1. Mn2Al7Co4Ge8 in Pmn21: ML-r²SCAN shear modulus 77 GPa
2. Au2 Er5 Sb1 in No. 140: ML-r²SCAN shear modulus 28.5 GPa
3. Pd3BiAs in Immm: ML-r²SCAN shear modulus 24.6 GPa
4. Cl7 Cs4 Nb4 Pt3 in No. 1: ML-r²SCAN+D4 shear modulus 10.5 GPa
5. Ba3 O15 Sr2 Ta4 in No. 15: ML-r²SCAN+rVV10 shear modulus 64 GPa
6. Y3PtIn2AlGe2 in Amm2: ML-r²SCAN shear modulus 44.8 GPa
7. Ag1 P1 Te2 Tm1 in No. 131: ML-r²SCAN+rVV10 shear modulus 25.4 GPa
8. ordered Al0.75In2Ga2.25Cu3P in No. 99: ML-r²SCAN shear modulus 35.5 GPa
9. Ba4 Co1 F1 Hf6 O27 Ti5 in No. 1: ML-r²SCAN+rVV10 shear modulus 66 GPa
10. MgCo5NiO10 in P4212: ML-r²SCAN+U shear modulus 79 GPa
11. Ge1 O7 Si2 Zn1 in No. 88: ML-r²SCAN+U shear modulus 74 GPa
12. C8 Ge3 In7 Lu14 Zr5 in No. 156: ML-r²SCAN shear modulus 70 GPa